Estimates, from a fitted model

For each compound: ML-estimated enthalpy of formation [eV/atom]; ML-estimated highest optical phonon frequency [cm-1]; ML-estimated bulk modulus K [GPa]; ML-estimated melting point [K]; ML-estimated mean atomic volume [Å³]
RuAs₃: -0.35 314 130 1400 18.1
Nd₂Br₅: -2.2 188 26 1000 31
Rb₃GdBr₆: -2.1 177 15 980 39
Hf₂P: -1.1 349 150 2600 18.1
SrH2O2: -2.0 3942 32 1000 12.0
MgSn2: -0.14 170 42 650 25
InAgSn₂: -0.03 132 56 500 24
LuBr2: -1.8 202 22 1100 29
tellurium dibromide: -0.32 221 13 490 34
LaFe₂N₃: -0.78 676 150 1800 12.6
Y₄Sn₃: -0.8 201 63 1800 28
BeAl₃Cl₁₁: -1.8 687 11 400 27
Pmn21 HgSeS4: -0.08 446 22 650 24
Ba₂Tb₃Si₄Br₃O₁₃: -3.3 1011 71 1800 16.3
Te3Mg2S8: -0.50 406 26 770 24
CsAg₃O₂: -0.52 518 22 900 23
rubidium hexafluorotitanate: -3.4 636 24 850 16.4
Tl2Se3: -0.23 221 22 650 28
R-3m Sb1.1As2.9: -0.04 221 46 910 24
CsTlF₂: -2.3 217 22 730 25
Ta3BrCl16: -1.4 441 10 470 27
SrNaSeF: -2.7 277 45 1400 21
Sm₄GeS₈: -1.9 386 70 1700 22
scandium tribromide: -2.0 283 15 1000 30